Surrogate-model predictions

Within ML-estimated hybrid DFT (HSE06), an yttrium substitutional on zirconium adjacent to a gallium substitutional on oxygen in monoclinic ZrO₂ is found to have an E_bind for Ga_O⁵⁺ + Y_Zr⁻ ⇌ (Ga_O-Y_Zr)⁴⁺ (positive = bound) of 1.31 eV.

Ge on C's site next to interstitial Co in 4H-SiC (space group P63mc) was studied in surrogate hybrid DFT (HSE06), where its E_bind for Ge_C⁰ + Coᵢ⁰ ⇌ (Ge_C-Coᵢ)⁰ (positive = bound) equals 0.2 eV.

A carbon substitutional on oxygen adjacent to a carbon substitutional on indium in bixbyite In₂O₃ (space group Ia3̄) was studied in ML-predicted hybrid DFT (HSE06), where its E_bind for C_In⁺ + C_O⁴⁺ ⇌ (C_In-C_O)⁵⁺ (positive = bound) equals 1.97 eV.

Within ML-hybrid DFT (HSE06), lithium in an interstitial position adjacent to fluorine in an interstitial position in Si is found to have an E_bind for Fᵢ⁺ + Liᵢ⁺ ⇌ (Fᵢ-Liᵢ)²⁺ (positive = bound) of -0.14 eV.